Approximate values: calculated results with some random noise added.

Using approximate r2SCAN+rVV10 with HSE06 band edges, we find that the electron barrier for TiSi₂(001) (Fddd) on top of cubic HfO₂(111) (remark: this method failed a lab check: a barrier's change between two metals on one substrate) is 1.66 eV.
Evaluating the electron barrier for the NbRh–Cd₂SeTe(001) interface (remark: this method failed its lab check) with approximate r2SCAN with HSE06 band edges gives about 0.50 eV.
According to approximate r2SCAN with HSE06 band edges, the electron barrier for the Zr₂Pd–Ge(001) interface (remark: this method failed its lab check) equals 0.7 eV.
The table lists the approximate r2SCAN+rVV10 with HSE06 band edges electron barrier for P21/m HfTe3(001) on Pm-3m BaZrO3(100) (remark: this method failed a lab check: a barrier's change between two metals on one substrate) as 3.77 eV.
The table lists the approximate r2SCAN+rVV10 with HSE06 band edges electron barrier for PtAl(110) on top of GaSb(110) (remark: this method failed a lab check: a barrier's change between two metals on one substrate) as about 0.6 eV.
Q: What is the approximate r2SCAN with HSE06 band edges electron barrier for the ScPd₂Ga–α-Ga₂O₃(0001) interface (remark: this method failed its lab check)? A: 0.12 eV.
The electron barrier for Ti3Pd5 on ZnTe(110) (remark: this method failed its lab check), according to approximate r2SCAN with HSE06 band edges, is 0.7 eV.
Modelling the Ta–InAlAs₂(001) interface (remark: this method failed a lab check: a barrier's change between two contacts on one III–V crystal; this method failed a lab check: a barrier's change between two nitrides or other such compounds on Si or Ge) with approximate r2SCAN with HSE06 band edges, one finds that the electron barrier is 0.7 eV.
Density functional theory with approximate r2SCAN+rVV10 with HSE06 band edges puts the electron barrier for ScSb(100) on top of BaGeO₃(001) (remark: this method failed a lab check: a barrier's change between two metals on one substrate) at 0.35 eV.
